Properties predicted by machine learning for materials that may not exist:

ML-r2SCAN gives triclinic ordered Na₀.₅Li₀.₅BNH₅ (P-1, no. 2) (remark: without LO-TO splitting) a highest phonon wavenumber at q = 0 (without LO–TO splitting) of 3408 cm-1. ML-r2SCAN+rVV10 gives amorphous tin-germanium-tellurium-sulfur (10 at.% Sn, 18 at.% Ge, 12 at.% Te and 60 at.% S) (remark: a learned potential made the glass) a Young's modulus of 18 GPa. ML-r2SCAN predicts that the WSi₂/InGaAs₂(110) interface has an interfacial energy of 1.9 J/m2. ML-r2SCAN predicts that the (101) surface of monoclinic CaTi₂Ga₄Sn₂Pd₅ (C2/m, no. 12) has a WF of 4.1 eV. ML-r2SCAN with HSE06's shift gives amorphous Ta61La16Bi13Hf10 oxide (remark: a learned potential made the glass; this method failed a lab check) an estimated Tauc bandgap E_g of 4.5 eV. ML-r2SCAN gives amorphous ZrO₂ with a crystalline Fe₃ZrN₄ metal gate (remark: a learned potential made the glass) an unrelaxed W_ad of 2.1 J/m2. ML-r2SCAN predicts that orthorhombic YMo₂SiC (Cmcm, no. 63) has a plasma frequency ω_p of 3.3 eV. ML-HSE06 predicts that monoclinic ordered BaSrAl₀.₅In₀.₅S₆ (P2₁/c, no. 14) has an estimated energy gap of 3.1 eV.